# Approximate values from a learned model for real and hypothetical materials (not first-principles results)

Q: What does ML-r²SCAN+rVV10 with HSE06 band edges give for the interface between Pb(001) and rock salt-type NaCl(110)?
A: The electron Schottky barrier is 2.81 eV.

Task: estimate the ML-r2SCAN meta-GGA result for Y3Zr6V6Cr2Sn3 (P4/mmm).
Answer: formation energy per atom -0.20 eV per atom